# Estimates from a network trained on simulations for real and hypothetical materials

ML-r²SCAN predicts that TiSi on top of ZnTe(001) has an areal energy density of the interface of 0.94 J m-2.

ML-r2SCAN+rVV10 gives C<sub>9</sub>H<sub>12</sub>ClGe (P-1, triclinic) a modulus of elasticity in shear of 4.76 GPa.

ML-r²SCAN predicts that Mn<sub>18</sub>NbSb<sub>4</sub>Ir<sub>6</sub>Rh<sub>3</sub> (P4/mmm, tetragonal) has a free-carrier plasma frequency of 2.56 eV.

ML-HSE06 + SOC predicts that the junction between In<sub>0.0625</sub>Ga<sub>0.9375</sub>As<sub>0.75</sub>P<sub>0.25</sub> and CdS<sub>1−x</sub>Te<sub>x</sub> (x = 0.3125), (110) orientation, at the in-plane lattice constant of Al<sub>0.25</sub>Ga<sub>0.75</sub>As (remark: this method failed a lab check) has a band offset VBM(In<sub>0.0625</sub>Ga<sub>0.9375</sub>As<sub>0.75</sub>P<sub>0.25</sub>) − VBM(CdS<sub>0.6875</sub>Te<sub>0.3125</sub>) of 0.21 eV.

ML-r²SCAN gives Ir2NbB2 (I4/mmm) a K<sub>0</sub> of 317 GPa.

ML-r2SCAN+rVV10 with HSE06 band edges predicts that a film of Al<sub>3</sub>Sc(111) on LaScO<sub>3</sub>(010) has an n-type SBH of 2.31 eV.

ML-r²SCAN predicts that Cu<sub>4</sub>Be (P2<sub>1</sub>/m, monoclinic) has an unscreened plasma frequency ω<sub>p</sub> from the r²SCAN functional of 7.91 eV.

ML-r2SCAN+D3 gives GeSe (Pnma, orthorhombic) (temperature: 300) a lattice contribution to the thermal conductivity at 300 K (directional average, single isotope per element, r2SCAN + BTE) of 4.2 W/m·K.

ML-r2SCAN+rVV10 predicts that Au(111) on Al-ended V2AlC(0001) (211 MAX structure) (remark: this method failed a lab check) has a work of interfacial separation per unit area of 3.06 J m-2.

ML-r²SCAN predicts that HfO<sub>2</sub>–Nb<sub>2</sub>O<sub>5</sub>–Al<sub>2</sub>O<sub>3</sub> glass (95.3 mol% HfO<sub>2</sub>, 3.1 mol% Nb<sub>2</sub>O<sub>5</sub>, 1.6 mol% Al<sub>2</sub>O<sub>3</sub>) (remark: a learned potential made the glass) has a low-frequency dielectric constant of 19.4.

ML-r2SCAN with HSE06 band edges predicts that a substitutional Zr impurity at the Lu site (Zr<sub>Lu</sub>) in Lu<sub>6</sub>Ge<sub>4</sub>O<sub>17</sub> (P2/c, monoclinic) (at the chemical potential limit most favorable to the defect) (remark: further charges may be stable) has a formation energy with the Fermi level at midgap of -0.30 eV.

ML-r²SCAN gives Rh<sub>2</sub>Si on top of InP(110) an areal energy density of the interface of 0.77 J m-2.

ML-r2SCAN+rVV10 gives the (100) surface of C<sub>20</sub>B<sub>26</sub>MnN<sub>4</sub>O<sub>12</sub>S<sub>2</sub> (P-1, triclinic) (from the bulk band edges) a valence band maximum below the vacuum level of 5.65 eV.

ML-r²SCAN gives Li<sub>2</sub>BSO<sub>4</sub>F<sub>3</sub> (P-1, triclinic) (at a temperature of 300 K) a κ<sub>L</sub> (isotopically pure) of 1.95 W/m·K.

ML-HSE06 predicts that RaTeO<sub>3</sub>F<sub>2</sub> (Pmn2<sub>1</sub>, orthorhombic) (remark: without LO-TO splitting) has a highest optical phonon frequency at Γ of 843 cm⁻¹.

ML-r²SCAN gives PdSn on CdSe(10-10) an areal energy density of the interface of 0.80 J m-2.

ML-r²SCAN gives the (100) surface of ScZnCu4Ge2 (C2/m) a surface energy per unit area of 1.12 J m-2.

ML-r2SCAN+rVV10 predicts that AgZn<sub>3</sub>Pd(PO<sub>4</sub>)<sub>3</sub> (C2/c, monoclinic) has a modulus of elasticity in shear of 37.2 GPa.

ML-r²SCAN gives Rh<sub>3</sub>Au in contact with amorphous ZrO<sub>2</sub>, with 7 O/nm² at the interface (remark: a learned potential made the glass) an unrelaxed work of separation of 2.02 J m-2.

ML-HSE06 gives interstitial Na in Na2Cr2HfS6 (C2/m) (remark: further charges may be stable) an E(+/0) - E<sub>VBM</sub> of 2.39 eV.

ML-r²SCAN gives the (112) surface of Ca<sub>7</sub>SnMo<sub>8</sub>O<sub>32</sub> (I-4, tetragonal) a surface energy per unit area of 0.54 J m-2.

ML-r²SCAN gives CoFe<sub>7</sub>B<sub>8</sub> (Cm, monoclinic) a modulus of elasticity in shear of 165 GPa.

ML-r²SCAN predicts that Au<sub>2</sub>OSi (Fmmm, orthorhombic) has a free-carrier plasma frequency of 2.62 eV.

ML-r²SCAN gives the (0001) surface of Sr<sub>6</sub>PdPt<sub>2</sub> (P-31m, trigonal) a surface energy per unit area of 0.40 J m-2.